Learned estimates of DFT results (not calculations)

When rhombohedral ZrFe₆Ge₄ in R3̄m is calculated with ML-r²SCAN, the plasma frequency is 1.62 eV.
We ran ML-r²SCAN on the (101) surface of Ba4LaSe4 in I4/m and found that its work function is 2.13 eV.
We ran ML-HSE06 with spin–orbit coupling on Cd0.0625Mg0.9375Se0.6875Te0.3125/Al0.5Ga0.5Sb on InAs(110) (remark: this method failed a lab check) and found that its hole barrier from the first layer into the second is -1.82 eV.
When hexagonal Ac₃Ti₃Sn₂C₃ in P6₃/mmc is calculated with ML-r2SCAN+rVV10, the shear modulus is 55 GPa.
When rhombohedral Sr₂ZnIrO₆ in R3̄m is calculated with ML-HSE06, the predicted band gap is 1.78 eV.
When amorphous Si0.8La0.2O1.16P0.5 on GaN is calculated with ML-r2SCAN with hybrid band edges (remark: a learned potential made the glass; this method failed a lab check), the electron barrier is 2.86 eV.
When the (100) facet of cubic Sc₃Sb in Pm3̄n is calculated with an ML model of the study of adsorption in HSE06+D4 (starting from r2SCAN's structures), the adsorption energy of S by HSE06+D4 is -3.88 eV.
When the (101) surface of MgSc2S4 in Imma is calculated with ML-r²SCAN, the surface energy is 0.79 J/m2.
When an Al substitutional on Mg in tetragonal Mg₂BaZnS₄ in I4̄2m is calculated with ML-HSE06 (remark: further charges may be stable), the transition level above valence band (+1/0) is 3.51 eV.
We ran ML-r2SCAN with HSE06 band edges on the Sc₃CoC₄/InGaP₂(001) metal-semiconductor junction (remark: this method failed a lab check) and found that its electron barrier is 0.58 eV.
When amorphous Si84Ta10Al6 oxynitride with 27% N is calculated with ML-r²SCAN (remark: a learned potential made the glass), the formation energy is -2.32 eV/atom.
When SbON in P21/c is calculated with ML-HSE06, the predicted band gap is 2.54 eV.
When N in Au at 500 K is calculated with ML-r²SCAN, the free energy of segregation to grain boundaries is -0.35 eV.
We ran ML-DD-RSH-CAM on a vanadium substitutional on Al in rhombohedral In₃AlO₆ in R3̄ (remark: further charges may be stable) and found that its transition level above valence band (0/-1) is 4.25 eV.
When amorphous Al₂O₃–HfO₂–Ta₂O₅ (41.4 mol% Al₂O₃, 43.8 mol% HfO₂, 14.8 mol% Ta₂O₅) is calculated with ML-r2SCAN+rVV10 (remark: a learned potential made the glass), the formation energy is -3.33 eV/atom.
When a GaN channel with an amorphous La₀.₅Si₀.₅O₁.₂₇P₀.₃₂ dielectric is calculated with ML-r2SCAN with hybrid band edges (remark: a learned potential made the glass; this method failed a lab check), the electron barrier is 2.26 eV.
When monoclinic LiHgPuO₅ in C2/c is calculated with ML-r²SCAN, the predicted band gap is 1.49 eV.
We ran ML-r²SCAN on a dilute Te dopant in fcc Ni and found that its heat of solution from its element is 0.73 eV.
We ran ML-r2SCAN+rVV10 on rhombohedral Sr₈AgCu₃ in R3̄m and found that its bulk modulus is 17.2 GPa.
When the cubic CoAl₂O₄(111)/cubic YN(100) interface is calculated with ML-r2SCAN+rVV10 with HSE06 band edges, the valence offset (film less substrate) is -1.71 eV.
When the (210) facet of orthorhombic Ru₂NiSi in Pnma is calculated with ML-r²SCAN, the surface energy is 2.27 J/m2.
When monoclinic Sn₃O₅Te in P2₁/m is calculated with ML-r2SCAN+rVV10, the energy of formation is -1.53 eV/atom.
We ran ML-r²SCAN on the (100) facet of tetragonal Nb₅Mn in P4/mmm and found that its work function is 3.69 eV.
We ran ML-r²SCAN on amorphous Co62W32Zn4Si2 (remark: a learned potential made the glass; the modulus is about 15% above a fully relaxed glass's) and found that its Young's modulus is 188 GPa.